ML estimates (not first-principles results).

| Crystal | Symmetry | Case | Functional | Remark | Result |
|---|---|---|---|---|---|
| Ga3CoO6 | Cmc21, No. 36 | - | ML-r2SCAN+U | - | elastic modulus (E) 157 GPa |
| Y3Sc2Sn3 | P63/mcm, No. 193 | - | ML-DFT (r2SCAN) | - | speed of sound (transverse waves) 2.99 km s⁻¹ |
| Ba3Sn2Ge4O15 | Pmm2, No. 25 | - | ML-r2SCAN shifted to the HSE06 gap | - | RI (long-wavelength limit) 1.78 |
| Sr4Sc2MnFeO12 | Fm-3m, No. 225 | at a temperature of 300 K | ML-r2SCAN+U | - | median velocity of the phonons responsible for heat conduction 3.33 km s⁻¹ |
| C2H2S4Ca | P212121, No. 19 | - | ML-r2SCAN+rVV10 and r2SCAN | - | largest shear piezoelectric strain coefficient 6.1 pC/N |
| Sr2Cu3SnSi4 | P-4m2, No. 115 | - | ML-DFT (r2SCAN) | - | lightness in the CIE L*a*b* color space 75.6 |
| Li4HfMgTeN2O7 | C2/c | - | ML-DFT (r2SCAN) | - | P-wave velocity VP 5.76 km s⁻¹ |
| Y2IrIn8 | P4/mmm, No. 123 | - | ML-DFT (r2SCAN) | - | imaginary part of the interband dielectric function at 3 eV 13.4 |
| AgBO2 | P21, No. 4 | - | ML-DFT (r2SCAN) | - | elastic modulus (E) 47.8 GPa |
| Ba2NiCuP2 | P-6m2, No. 187 | V_Ba^{×} defect, Ba-rich regime | ML-DFT (r2SCAN) | - | unrelaxed formation energy E_f 3.63 eV |
| Cs3Tl(NO3)4 | I4 | - | ML-r2SCAN + SOC | - | k-linear conduction-band spin-splitting coefficient 0.1224 eV Å |
| Ni2In3(10-10) [P-3m1] on an AlGa3N4(010) [Cm] [wurtzite (11-20)] substrate | - | - | ML-r2SCAN+rVV10 with HSE06 band edges | this method failed a lab check | Schottky barrier to the valence band 2.13 eV |